Approximate values from a learned model (not simulated directly)

Crystal; Space group; System; Theory; Remark; Result
AlTlGeTe₃; No. 11; Ca at the Al position (CaAl); ML-DFT-HSE06; further charges may be stable; transition level above valence band (0/-1) 0.00 eV
orthorhombic dicalcium stannide; -; Na at the Ca position (NaCa); ML-DFT-HSE06; further charges may be stable; transition level above valence band (0/-1) 0.00 eV
AlW(PO4)3; P21/c; -; ML-DFT-HSE06; -; predicted band gap 3.92 eV
Sn₂In₃AgSe₈; No. 160; -; ML-r2SCAN+rVV10; -; formation energy -0.48 eV/atom
CaNi15Zn4; P4/mmm; -; ML-DFT-r2SCAN; -; predicted band gap 0.00 eV
amorphous As95Ti5 oxide; -; -; ML-DFT-HSE06; a learned potential made the glass; predicted gap with tail states 4.34 eV
La2Zn3P4; P21/m; (10-2) surface; ML-DFT-r2SCAN; -; adsorption energy of CO by r2SCAN -0.47 eV
CuPd(110) bonded to CaTiO₃(001); -; -; ML-r2SCAN+rVV10; this method failed a lab check; work of separation 1.11 J/m²